# Predictions of a model fitted to DFT for known or invented materials (not simulated directly)

Formula, Space group, System, Functional, Remark, Result
InGaAs₂ (001)/ErZn₁₂ interface, -, -, ML-r²SCAN, -, interface energy E_int 0.53 J/m2
Au1 Co1 Ga3, "P3m1, #156", -, ML-r²SCAN, -, formation energy per atom -0.16 eV per atom
amorphous Zr59Ti35Ba6 oxide, -, -, ML-r2SCAN with HSE06's shift, a learned potential made the glass; this method failed a lab check, predicted Tauc optical gap 4.38 eV
Bi1 Cd1 Cs1 Te3, "Cmcm, #63", -, ML-r2SCAN and r2SCAN+rVV10, -, static dielectric constant κ 32.2
Ca1 Cd1 F4, "I4₁/amd, #141", -, ML-r²SCAN, -, effective hole mass 4.3 m_0
Ba1 F7 Ta1, "Pa3̄, #205", O(F) defect, ML-r2SCAN with HSE06 band edges, further charges may be stable, charge-state transition level (+1/0) referenced to the VBM 1.90 eV
(2 1 0) Fe1 N1 W1 surface, "Pnma, #62", -, ML-RPBE, -, RPBE-calculated hydrogen adsorption energy ΔE_H* -0.62 eV
C1 In1 Na2 O7 P1, "P2₁/m, #11", -, ML-r²SCAN, -, effective hole mass 13.1 m_0
70BaO–30SrO glass (mol%), -, -, ML-r²SCAN, a learned potential made the glass, total dielectric constant (electronic + ionic) 16.9
NdNbO4, P2/c, -, ML-HSE, -, static dielectric constant κ 16.7
Al2 Se1 Sn1, "I4̄2d, #122", -, ML-r²SCAN, -, effective hole mass 0.68 m_0
amorphous Hf53Y47 oxynitride with 41% N, -, -, ML-r2SCAN with HSE06's shift, a learned potential made the glass; this method failed a lab check, predicted Tauc optical gap 3.40 eV
P6₃/mmc SrCuAs (0001)/F4̄3m InAs (100) junction, -, -, ML-r2SCAN+rVV10 with HSE06 band edges, -, VBO (SrCuAs relative to InAs) 0.81 eV
Ge2 K1 N3, "P1̄, #2", -, ML-HSE, -, predicted energy gap 3.37 eV
C₁₂H₁₅ClO₃Cr, "C2, #5", -, ML-HSE, -, predicted energy gap 4.42 eV
71.8ZrO₂–28.2Bi₂O₃ glass (mol%), -, -, ML-r2SCAN+rVV10, a learned potential made the glass, ΔEf -2.71 eV per atom